Estimated by a model fitted to DFT

Crystal; Symmetry; Case; Theory; Binding energy (positive if they attract) (Fermi level at the valence band's top) [eV]
4H-SiC; P63mc; substitutional Ga on the Si site in the first coordination shell of Zn on the Si sublattice; ML-HSE06; 0.22